{"formula": "tetragonal ThHf6ZrO16", "sg": "No. 111", "xc": "ML-r2SCAN meta-GGA", "estimated energy gap [eV]": 5.04}
{"formula": "tetragonal CdBeTe2", "sg": "No. 122", "case": "tungsten substituting for cadmium", "xc": "ML-r2SCAN+rVV10 with HSE06 band edges", "remark": "further charges may be stable", "ε(-/0) − Ev [eV]": 1.82}